monoclinic Pt3Sn2Sb4 [Pm]
functional: ML-DFT-r2SCAN
electrical resistivity at 300 K: 24.9 micro-ohm cm

hexagonal Fe6Ni5 [P6_3/mmc]
functional: ML-DFT-r2SCAN
electrical resistivity at 300 K: 6.1 micro-ohm cm

monoclinic Sr3Y2P4 [C2/m]
functional: ML-DFT-r2SCAN
electrical resistivity at 300 K: 90 micro-ohm cm

orthorhombic V6MoRu5 [Cmmm]
functional: ML-DFT-PBEsol
electrical resistivity at 300 K: 31.9 micro-ohm cm

orthorhombic Ca5Zn4Ga6Pd9 [Cmmm]
functional: ML-DFT-PBEsol
electrical resistivity at 300 K: 28.7 micro-ohm cm

NbFeB2 [Pnma]
functional: ML-DFT-r2SCAN
electrical resistivity at 300 K: 47 micro-ohm cm

hexagonal LaTiB4 [P6/mmm]
functional: ML-DFT-r2SCAN
electrical resistivity at 300 K: 14.5 micro-ohm cm

ZrIrIn2 [Cmcm]
functional: ML-DFT-r2SCAN
electrical resistivity at 300 K: 40.6 micro-ohm cm

orthorhombic IrZn2Sb [Pmn2_1]
functional: ML-PBEsol+SOC
electrical resistivity at 300 K: 47 micro-ohm cm

Zr2TiSbPdS [P213]
functional: ML-PBEsol+SOC
electrical resistivity at 300 K: 117 micro-ohm cm

rhombohedral MnCr6Fe4Si5B6 [R3m]
functional: ML-DFT-r2SCAN
electrical resistivity at 300 K: 78 micro-ohm cm

PaHgTe4 [Immm]
functional: ML-PBEsol+SOC
electrical resistivity at 300 K: 63 micro-ohm cm

orthorhombic GaWB2 [C222]
functional: ML-DFT-r2SCAN
electrical resistivity at 300 K: 26.0 micro-ohm cm

cubic HfTiSiC [Fm-3m]
functional: ML-DFT-PBEsol
electrical resistivity at 300 K: 21.8 micro-ohm cm

hexagonal SiNb3Se6 [P6_322]
functional: ML-DFT-r2SCAN
electrical resistivity at 300 K: 102 micro-ohm cm

orthorhombic Ti6In4Ge3Te3Au5 [Pmn2_1]
functional: ML-DFT-r2SCAN
electrical resistivity at 300 K: 98 micro-ohm cm

tetragonal Cr2Au [I4/mcm]
functional: ML-DFT-PBEsol
electrical resistivity at 300 K: 47 micro-ohm cm

Mg20Zr15Ti3Cu2 [R3m]
functional: ML-DFT-r2SCAN
electrical resistivity at 300 K: 107 micro-ohm cm

cubic SrAg4Al6 [Pm-3]
functional: ML-DFT-PBEsol
electrical resistivity at 300 K: 19.4 micro-ohm cm

tetragonal ZrRu3Ga2 [P4/mmm]
functional: ML-DFT-r2SCAN
electrical resistivity at 300 K: 14.7 micro-ohm cm

orthorhombic Hf15Zr2Sc4C19 [Cmc2_1]
functional: ML-DFT-r2SCAN
electrical resistivity at 300 K: 21.2 micro-ohm cm

Ca2La2Al11Zn11 [C2/m]
functional: ML-DFT-r2SCAN
electrical resistivity at 300 K: 23.0 micro-ohm cm

tetragonal Zr2NbSb [P4/mmm]
functional: ML-DFT-PBEsol
electrical resistivity at 300 K: 27.9 micro-ohm cm

Co3Ni [Pm-3m]
functional: ML-DFT-PBEsol
electrical resistivity at 300 K: 2.30 micro-ohm cm

orthorhombic ScSnC [Cmcm]
functional: ML-DFT-r2SCAN
electrical resistivity at 300 K: 15.5 micro-ohm cm

hexagonal ZrGa2 [P6_222]
functional: ML-PBEsol+SOC
electrical resistivity at 300 K: 30.6 micro-ohm cm

orthorhombic ScCuGa4 [Cmme]
functional: ML-DFT-PBEsol
electrical resistivity at 300 K: 17.1 micro-ohm cm

tetragonal Pu4Mn5As3S7 [I4/mmm]
functional: ML-DFT-PBEsol
electrical resistivity at 300 K: 126 micro-ohm cm

tetragonal CaLa2O2 [I4/mmm]
functional: ML-DFT-r2SCAN
electrical resistivity at 300 K: 44.7 micro-ohm cm

orthorhombic palladium silicide (Pd2Si) [Pnma]
functional: ML-DFT-r2SCAN
electrical resistivity at 300 K: 18.4 micro-ohm cm

hexagonal SrRu2Cu2 [P6/mmm]
functional: ML-DFT-r2SCAN
electrical resistivity at 300 K: 22.3 micro-ohm cm

tetragonal Sc6Al11Co3Si6B2 [I-4m2]
functional: ML-DFT-r2SCAN
electrical resistivity at 300 K: 45.6 micro-ohm cm